monolayer α-In2Se3 (octahedral In down) on AuAl2(111) / ML-r²SCAN+rVV10 with HSE06 band edges (remark: this method failed a lab check) / electron barrier: -0.44 eV
As (01-12)–single-layer MoSi2N4 interface / ML-r²SCAN+rVV10 with HSE06 band edges (remark: this method failed a lab check) / electron barrier: 0.78 eV